## As1 H2 Na1 O4 [P2_1/c, No. 14]
ML-r2SCAN results
mean sound speed: 2.8 km/s

## Nb2MnAlGa4 [Amm2]
ML-r2SCAN results
mean sound speed: 3.6 km/s

## Ca2 Ge4 Pt3 Ru1 [P-4m2, No. 115]
ML-r2SCAN results
mean sound speed: 2.4 km/s

## B2 Ca2 Cu1 O6 [P2_1/c, No. 14]
ML-r2SCAN results
mean sound speed: 3.8 km/s